Estimated by a model fitted to DFT

α-quartz SiO2 (P3221), Fe interstitial with Fe substituting for Si as its nearest neighbour by ML-predicted HSE06 => binding energy for Fe_Si(0) + Fe_i(+2) → Fe_Si–Fe_i(+2) 0.96 eV
wurtzite AlN, N interstitial paired with the Sr-on-Al substitution at nearest-neighbour distance by ML-predicted HSE06 => binding energy for Sr_Al(-1) + N_i(-3) → Sr_Al–N_i(-4) -0.69 eV
Si2N2O (Cmc21), S migration by the vacancy mechanism, orthorhombic, on N's site, paired with a vacancy of N, charge +4 by ML-predicted r2SCAN => long-range migration barrier 3.37 eV
In2O3 (Ia-3), Ga_In–V_In pair in the -3 charge state, bixbyite by surrogate r2SCAN => hopping barrier for long-range diffusion 2.2 eV
β-Ga2O3, complex of iron on the gallium site and a chlorine atom at an interstitial site by surrogate HSE06 (remark: shallow levels aren't counted) => transition level above valence band (-1/-2) 4.09 eV
alpha-GaN, nearest-neighbor pair of an O interstitial and substitutional O on the N sublattice by ML-predicted HSE06 => binding energy associated with O_N(+1) + O_i(0) → O_N–O_i(+1) 0.4 eV
baddeleyite-type HfO2, P_Hf-Fe_i pair by surrogate HSE06 => pair binding energy for a Fermi level at mid-gap 0.72 eV
3C-SiC, nearest-neighbor pair of the Si vacancy and Ga substituting for Si by estimated HSE06 => pair binding energy (Ga_Si(0) + v_Si(+1) → Ga_Si–v_Si(+1)) 0.4 eV
Al2O3 (C2/m), Ru atom at an interstitial site [+2], θ-phase by ML-estimated r2SCAN => migration barrier 1.4 eV
diamond cubic Si, Si_i defect as a nearest neighbour of the Mn_i defect by ML-predicted HSE06 (remark: shallow levels aren't counted) => transition level above valence band (+1/0) 0.91 eV
cubic Y2O3, nearest-neighbor pair of substitutional Mg on the Y sublattice and F in place of one O atom by ML-HSE06 => binding energy (positive if they attract) (Fermi level at mid-gap) 0.66 eV
rutile (TiO2), vanadium interstitial complexed with a Te-on-O substitution by ML-estimated HSE06 hybrid DFT => binding energy (positive if they attract) (between neutral defects) 0.27 eV
hafnon (HfSiO4), nearest-neighbor pair of substitutional W on the Si sublattice and Ge substituting for Hf by surrogate HSE06 => binding energy (Fermi level at the valence band's top) 0.01 eV
2H-WS2, nearest-neighbor pair of an extra, interstitial hydrogen atom and a titanium atom occupying a tungsten site by ML-HSE06 => binding energy at E_F = mid-gap 1.44 eV
zinc-blende AlAs (F-43m), C on As's site next to interstitial K by ML-estimated HSE06 => binding energy (positive if they attract) (C_As(-1) + K_i(+1) → C_As–K_i(0)) 0.44 eV
MgO (Fm-3m), potassium in place of one magnesium atom beside beryllium on the magnesium site by ML-estimated HSE06 => binding energy of the +1 complex 1.42 eV
zinc-blende ZnS, Pt atom at an interstitial site with charge 0 by surrogate HSE06 => diffusion barrier 0.81 eV
litharge-type SnO, interstitial Mo atom in the +1 charge state by surrogate HSE06 => migration barrier 1.01 eV
ZrO2 (P21/c), Be migration by the vacancy mechanism, monoclinic, on Zr's site, paired with a vacancy of Zr, charge -6 by ML-r2SCAN => migration barrier 1.86 eV
Ge (Fd-3m), Cl migration by the vacancy mechanism, diamond-cubic, on Ge's site, paired with a vacancy of Ge, charge -1 by surrogate r2SCAN => hopping barrier for long-range diffusion 1.52 eV
zircon-type ZrSiO4, complex of a Mg_Zr substitution and tellurium substituting for oxygen by surrogate HSE06 => association energy for Mg_Zr(-2) + Te_O(0) → Mg_Zr–Te_O(-2) 0.67 eV
Hf0.5Zr0.5O2 in hafnia's polar orthorhombic form, with Hf and Zr in alternate (001) planes, complex of Lu substituting for Hf and a Fe interstitial by ML-estimated HSE06 (remark: shallow levels aren't counted) => +2/+1 level, VBM-referenced 2.03 eV
α-quartz GeO2, complex of the Te_O substitutional defect and one Sr atom in place of a host Ge atom at nearest-neighbour separation by ML-estimated HSE06 => binding energy (positive if they attract) (Sr_Ge(+1) + Te_O(+2) → Sr_Ge–Te_O(+3)) 4.98 eV
zinc-blende GaP, mobile interstitial Mn in the 0 charge state by ML-estimated r2SCAN => energy barrier for diffusion (excluding formation) 0.67 eV